Surrogate-model predictions

At the ML-estimated HSE06 level, C at a Sc site next to a Sc atom at an interstitial site in bixbyite Sc2O3 shows a binding energy of the +2 complex of 3.58 eV. According to surrogate HSE06, the Ta_Al-Y_Al pair in α-Al2O3 has a binding energy (positive if they attract) (Ta_Al(+2) + Y_Al(0) → Ta_Al–Y_Al(+2)) of 0.21 eV. At the ML-estimated HSE06 level, one In atom in place of a host Ga atom as a nearest neighbour of Mo at a site normally held by Ga in beta-Ga2O3 (C2/m) shows a reaction energy gain for In_Ga(0) + Mo_Ga(0) → In_Ga–Mo_Ga(0) of 0 eV. According to ML-estimated HSE06, Be at a site normally held by Ga immediately neighbouring a single Sn atom replacing In in InGaZnO4 (P2/m) (an ordered alloy) (remark: shallow levels aren't counted) has a transition level for +1/0 relative to the VBM of 0.45 eV. According to ML-estimated HSE06, interstitial C paired with interstitial Li at nearest-neighbour distance in monoclinic ZrO2 has a binding energy (positive if they attract) (C_i(-2) + Li_i(+1) → C_i–Li_i(-1)) of 0.94 eV. At the surrogate HSE06 level, substitutional B on the Ge sublattice paired with Cl in place of one Ge atom in germanium (remark: shallow levels aren't counted) shows a transition level above valence band (+1/0) of 0.49 eV. At the ML-HSE06 level, a Co atom at an interstitial site beside K in place of one La atom in A-La2O3 (remark: shallow levels aren't counted) shows a transition level above valence band (0/-1) of 2.8 eV. According to ML-estimated HSE06, the 1NN complex of an interstitial C atom with the H interstitial in wurtzite GaN has a neutral binding energy of 2.65 eV. At the surrogate HSE06 level, the V_As-F_i complex in zinc-blende AlAs (F-43m) shows a neutral binding energy of 2.89 eV. According to estimated r2SCAN, the interstitial N atom carrying total charge +3 in SiO2 (P3221) (α-quartz) has a migration enthalpy of 1.33 eV. At the ML-estimated HSE06 level, the Hf_Mg-O_Mg complex in rock-salt MgO shows a binding energy evaluated at mid-gap of 0.89 eV. According to ML-predicted HSE06, a complex of Mg substituting for W and Y on the W site in bulk 2H-WS2 (remark: shallow levels aren't counted) has a 0/-1 thermodynamic level (from VBM) of 0.41 eV. At the surrogate HSE06 level, a sodium atom at an interstitial site beside a Zr_Zn substitution in wurtzite ZnO shows a complex binding energy, Zr_Zn(+2) + Na_i(+1) → Zr_Zn–Na_i(+3) of -0.96 eV. According to ML-estimated HSE06, C on O's site next to Cu on Sn's site in tetragonal SnO (remark: shallow levels aren't counted) has a +2/-1 charge-state transition energy above the VBM of 0.6 eV. At the ML-HSE06 level, substitutional Ga on the Ge site as a nearest neighbour of the Ga-on-Ge substitution in argutite (GeO2) shows a binding energy when E_F lies at the conduction band's bottom of -0.44 eV. According to ML-HSE06, the Be_Hf-La_Hf pair in monoclinic HfO2 (P21/c) has a binding energy of the neutral pair of 1.95 eV. According to ML-HSE06, La on Hf's site next to interstitial O in HfZrO4 (Pc) (an ordered alloy) (remark: shallow levels aren't counted) has a transition level above valence band (+2/+1) of 0.65 eV. According to ML-r2SCAN, interstitial Nb atoms with charge +5 in zinc-blende CdTe has a migration energy of 1.58 eV. At the ML-estimated HSE06 level, the 1NN complex of an interstitial Cl atom with Zn on the In sublattice in bixbyite In2O3 (Ia-3) shows a binding energy (positive if they attract) (Zn_In(+1) + Cl_i(+1) → Zn_In–Cl_i(+2)) of 0.3 eV. According to surrogate HSE06, In on Y's site next to Zr on Y's site in C-type Y2O3 has a binding energy (positive if they attract) (In_Y(-1) + Zr_Y(0) → In_Y–Zr_Y(-1)) of 0.56 eV. According to estimated HSE06, a complex of Ba substituting for Sn and Hf on the Sn sublattice at nearest-neighbour separation in rutile SnO2 has a binding energy in the neutral charge state of 0.51 eV. According to ML-HSE06, a defect pair of substitutional germanium and substitutional vanadium in C (#227) has an association energy for Fermi level at the conduction band minimum (energy released on pairing) of -0.97 eV. At the estimated HSE06 level, Mg occupying one Ti site next to the Be_i defect in rutile TiO2 (P42/mnm) shows a binding energy (positive if they attract) (Mg_Ti(-2) + Be_i(+1) → Mg_Ti–Be_i(-1)) of 0.27 eV. According to surrogate HSE06, a C interstitial paired with a Fe interstitial in silicon has a charge-neutral pair binding energy of 1.5 eV.